Surrogate-model predictions

Zr<sub>2</sub>Ni(110) deposited on trinickel boride (010)
functional: ML-r2SCAN+rVV10
work of separation: 5.44 J/m²

YPt<sub>2</sub>(110) deposited on niobium-tin(110)
functional: ML-r2SCAN+rVV10
work of separation: 5.3 J/m²

palladium diantimonide (100) deposited on KAs(001)
functional: ML-r2SCAN+rVV10
remark: this method failed a lab check: work of separation
work of separation: 0.64 J/m²

gallium selenide (0001) [P6<sub>3</sub>/mmc] deposited on calcium molybdate (112)
functional: ML-r2SCAN+rVV10
work of separation: 0.27 J/m²

Cu<sub>3</sub>Au(111) deposited on aluminum antimonide (100)
functional: ML-r2SCAN+rVV10
remark: this method failed a lab check: work of separation
work of separation: 1.61 J/m²

I4/m Ti5Te4(110) on Pnma TiB(001)
functional: ML-r2SCAN+rVV10
work of separation: 1.84 J/m²

PtCoO<sub>2</sub>(01-12) deposited on iron platinum (101)
functional: ML-r2SCAN+rVV10
work of separation: 2.59 J/m²

LiRhO<sub>2</sub>(10-14) deposited on cubic cadmium sulfide (100)
functional: ML-r2SCAN+rVV10
work of separation: 1.12 J/m²

molybdenum disilicide (001) deposited on CuMnAs(001)
functional: ML-r2SCAN+rVV10
work of separation: 3.23 J/m²

Nb<sub>2</sub>B<sub>3</sub>(010) deposited on dititanium nitride (110)
functional: ML-r2SCAN+rVV10
work of separation: 3.94 J/m²

Pm-3m LuMg(100) on I-42d ZnGeP2(100)
functional: ML-r2SCAN+rVV10
remark: this method failed a lab check: work of separation
work of separation: 3.49 J/m²

indium(101) deposited on cubic copper(I) iodide (111)A
functional: ML-r2SCAN+rVV10
remark: this method failed a lab check: work of separation
work of separation: 0.47 J/m²

cadmium telluride (100) deposited on Na<sub>3</sub>OCl(110)
functional: ML-r2SCAN+rVV10
work of separation: 0.77 J/m²

Fddd TiGe2(111) on Pm-3n V3Sb(100)
functional: ML-r2SCAN+rVV10
work of separation: 3.3 J/m²

lead selenide (110) deposited on AlInAs<sub>2</sub>(100) [zincblende (110)]
functional: ML-r2SCAN+rVV10
work of separation: 1.02 J/m²

YbIn(100) deposited on ruthenium aluminide (111)
functional: ML-r2SCAN+rVV10
work of separation: 3.9 J/m²